Surrogate-model predictions for known or invented materials

crystal & space group & case & functional & remark & result \\
\hline
amorphous 43P2O5–32.5Al2O3–24.6ZrO2 (mol%) & - & - & ML-r²SCAN with HSE06's shift & a learned potential made the glass; this method failed a lab check & estimated Tauc gap 5.94 eV \\
CoKSbS3 & P2_1/m, #11 & - & ML-r2SCAN & - & hole mass 2.83 m_e \\
Fe2CoSi3 & Cmmm & (310) surface & ML-r2SCAN & - & surface energy 1.45 J/m² \\
AlTa/a-HfO2 & - & - & ML-r2SCAN & a learned potential made the glass & unrelaxed work of separation 2.23 J/m² \\
CaRh2Ga2 & I4/mmm & - & ML-r2SCAN & - & estimated band gap 0.00 eV \\
PbI2 monolayer contacted by TiTe2 & - & - & ML-r²SCAN+rVV10 & - & unrelaxed work of separation 0.20 J/m² \\
CaInF5 & C2/c & Mg on In's site & ML-DD-RSH-CAM & further charges may be stable & transition level above valence band (0/-1) 4.74 eV \\
cubic BaSe(100)/orthorhombic BaPdS2(110) interface & - & - & ML-r²SCAN+rVV10 with HSE06 band edges & - & valence offset (film less substrate) -0.31 eV \\
Sc2CoO4 & Fd-3m, #227 & - & ML-r²SCAN+U & - & bulk modulus 166 GPa \\
ThSiO4 & R-3m, #166 & neutral O monovacancy (VO), O-rich & ML-r²SCAN+U & - & formation energy 6.24 eV \\
Mo3La2O12 & Fdd2, #43 & - & ML-r²SCAN+U & - & shear modulus 24.9 GPa \\
WMoSe4 & Cmm2 & Re on Mo's site & ML-r²SCAN+rVV10 with HSE06 band edges & further charges may be stable & transition level above valence band (+1/0) 1.11 eV \\